Rough figures, taken from calculations and perturbed at random

## polar orthorhombic HfO2, nearest-neighbor pair of substitutional strontium on the hafnium sublattice and a scandium atom occupying a hafnium site
approximate HSE06 results
thermodynamic -1/-3 level above the valence band: 1.37 eV

## sapphire (Al2O3), C on O's site next to Si on Al's site
approximate HSE06 results
remark: the host may rearrange around C_O–Si_Al(+7); C_O–Si_Al(+7) may not be converged; C_O–Si_Al(+5) has rearranged away from the named sites; C_O–Si_Al(+5) may not be converged; the host may rearrange around C_O–Si_Al(+5)
ε(+7/+5) above the valence band maximum: 1 eV